Approximate values from a learned model (not first-principles results).

ML-r2SCAN + SOC run on CuSc2P4O14 (P21/c, #14) finished: conduction spin splitting = 0.0 meV
ML-HSE06 run on C8H14N4S (P21/c, #14) finished: predicted band gap with spin-orbit coupling = 4.17 eV
ML-r2SCAN+rVV10 with HSE06 band edges run on ordered In0.25Al0.75As (P-43m, #215), Al vacancy (V_Al), defect formation energy minimized over growth conditions (remark: further charges may be stable) finished: formation energy with Fermi level at valence band top (charge -1) = 3.82 eV
ML-r2SCAN run on Ga2YRh7P3 (I-4m2) finished: mean interband ε2 from 800 to 2500 nm = 32.5
ML-r2SCAN+rVV10 run on C13H10Br2Ru2 (C2/c) finished: predicted least direct gap = 2.11 eV
ML-r2SCAN+rVV10 run on Ba4GaAs4 (P42/nmc) finished: cohesive energy = 3.91 eV/atom
ML-r2SCAN run on AgCuNiO4 (P2/m) finished: lowest plasma frequency = 1.26 eV
ML-r2SCAN run on Ga2Y6La3SrO6 (Amm2, #38) finished: sunlight absorbed by an opaque piece = 51.3 %
ML-r2SCAN run on ZnAgCuPt (Pmmm, #47) finished: plasmonic quality −ε1/ε2 at 633 nm = 0.60
ML-r2SCAN run on Cr2SeIr (P4/mmm, #123) finished: Curie Weiss temperature = -891 K
ML-r2SCAN+rVV10 run on Ge3IrTe8 (C2/m, #12) finished: lowest plasmon = 18.2 eV
ML-r2SCAN run on SnSi3 (P21/c) finished: volume = 23.5 Å³/atom
ML-r2SCAN+rVV10 run on C17H14O5Ge (Pm, #6) finished: distance to the next conduction band = 0.06 eV
ML-r2SCAN run on TcHg3Mg8Te12 (P1, #1), neutral Te vacancy (V_Te) finished: change of the net moment by a vacancy = 0.002 μB
ML-r2SCAN run on GeCuGa (P-6m2, #187) finished: states at the Fermi level = 0.297 per eV per atom
ML-r2SCAN run on Pt2Sb (Cmc21, #36) finished: longitudinal sound speed = 3.86 km/s